Calculated results with some random noise added

Task: estimate the approximate HSE06 result for Al substituting for Hf and the Y-on-Hf substitution side by side in polar orthorhombic HfO2 (remark: the host may rearrange around Al_Hf–Y_Hf(+1)).
Answer: transition level for +1/0 relative to the VBM 1.32 eV